orthorhombic FrAl2PtO4 (Immm) was studied in ML-hybrid DFT (HSE06), where its predicted direct gap Eg^dir equals 1.36 eV. monoclinic Ca3V2O8 (C2/c) was studied in ML-hybrid DFT (HSE06), where its predicted direct gap Eg^dir equals 5.03 eV. RbFeW2O8 (P-1) was studied in ML-r2SCAN+U, where its predicted direct gap Eg^dir equals 3.10 eV. Within ML-r2SCAN+rVV10, orthorhombic P12H12N2O2S (Pnma) is found to have a predicted direct gap Eg^dir of 3.07 eV. Within ML-HSEsol, Cs2ErInBr6 (P21/c) (remark: 4f levels left out) is found to have a predicted direct gap Eg^dir of 3.86 eV. orthorhombic Ba3LaP3 (Pnma) was studied in ML-hybrid DFT (HSE06), where its predicted direct gap Eg^dir equals 1.33 eV. Within ML-DFT (r2SCAN), triclinic Ca3AlN3 (P-1) is found to have a predicted direct gap Eg^dir of 2.73 eV. monoclinic Na2CeNpS4 (P2/m) was studied in ML-DFT (r2SCAN), where its predicted direct gap Eg^dir equals 0.57 eV. orthorhombic Ba2SbF8 (Imm2) was studied in ML-hybrid DFT (HSE06), where its predicted direct gap Eg^dir equals 2.95 eV. Si15H15Br2Cu2N3O3 (P-1) was studied in ML-r2SCAN+rVV10, where its predicted direct gap Eg^dir equals 2.24 eV. Within ML-DFT (r2SCAN), cubic Zn3WO6 (Pa-3) is found to have a predicted direct gap Eg^dir of 2.85 eV. Cd6PbZr(BO3)6 (R-3) was studied in ML-hybrid DFT (HSE06), where its predicted direct gap Eg^dir equals 4.28 eV. Within ML-r2SCAN+U+rVV10, BeUO4 (P2/c) is found to have a predicted direct gap Eg^dir of 2.38 eV. Within ML-hybrid DFT (HSE06), tetragonal LiTmZrSe4 (P4_122) (remark: 4f levels left out) is found to have a predicted direct gap Eg^dir of 1.70 eV. orthorhombic Ga2Si3S8 (Cmme) was studied in ML-hybrid DFT (HSE06), where its predicted direct gap Eg^dir equals 3.06 eV. Within ML-r2SCAN+rVV10, MgSnSiO5 (Pnma) is found to have a predicted direct gap Eg^dir of 3.56 eV.